Surrogate-model predictions

When the tetragonal Ta$_{5}$Si$_{3}$ (110)/orthorhombic W$_{2}$C (010) interface is calculated with estimated r2SCAN+rVV10, the work of separation is 6.2 J/m2. We ran estimated r2SCAN+rVV10 on the monoclinic MoO$_{2}$ (010)/hexagonal Hf (0001) interface and found that its work of separation is 4.26 J/m2. We ran estimated r2SCAN+rVV10 on Pnma NdBO3(101) on I-42m Zr3GeO8(001) and found that its work of separation is 1.57 J/m2. We ran estimated r2SCAN+rVV10 on Pm-3m YPt3(111) on Fm-3m Pd(100) and found that its work of separation is 3.5 J/m2. We ran estimated r2SCAN+rVV10 on the tetragonal Cr$_{5}$B$_{3}$ (001)/tetragonal Cu$_{2}$ZnSnS$_{4}$ (001) interface (remark: this method failed a lab check: work of separation) and found that its work of separation is 3.76 J/m2. We ran estimated r2SCAN+rVV10 on the orthorhombic PdGe (111)/tetragonal NbP (001) interface and found that its work of separation is 3.5 J/m2. When the cubic Fe$_{4}$N (110)/rhombohedral Bi$_{3}$Se$_{4}$ (0001) interface is calculated with estimated r2SCAN+rVV10, the work of separation is 2.1 J/m2. We ran estimated r2SCAN+rVV10 on the hexagonal Pt$_{2}$B (0001)/tetragonal Bi$_{2}$OS$_{2}$ (001) interface (remark: this method failed a lab check: work of separation) and found that its work of separation is 1.18 J/m2. We ran estimated r2SCAN+rVV10 on the tetragonal CuAu (001)/cubic V (100) interface and found that its work of separation is 4.86 J/m2. We ran estimated r2SCAN+rVV10 on the rhombohedral Ti$_{5}$Al$_{2}$C$_{3}$ (0001)/orthorhombic BaZnOS (010) interface (remark: this method failed a lab check: work of separation) and found that its work of separation is 1.7 J/m2. When the hexagonal Tl (0001)/monoclinic HgCdO$_{2}$ (11$\bar{1}$) interface is calculated with estimated r2SCAN+rVV10 (remark: this method failed a lab check: work of separation), the work of separation is 0.81 J/m2. We ran estimated r2SCAN+rVV10 on P6322 Ni3N(0001) on Fddd RuAl2(001) (remark: this method failed a lab check: work of separation) and found that its work of separation is 4.65 J/m2. When R-3m PtCoO2(0001) on Pm-3m TiRu(111) is calculated with estimated r2SCAN+rVV10, the work of separation is 6.2 J/m2. When P-6m2 WC(10-10) on P6/mmm ZrB2(10-11) is calculated with estimated r2SCAN+rVV10, the work of separation is 4.26 J/m2. When the orthorhombic W$_{2}$C (010)/hexagonal Mn$_{5}$Ge$_{3}$ (10$\bar{1}$0) interface is calculated with estimated r2SCAN+rVV10, the work of separation is 3.7 J/m2. When the cubic TmIn$_{3}$ (111)/cubic Pb (111) interface is calculated with estimated r2SCAN+rVV10, the work of separation is 1.18 J/m2.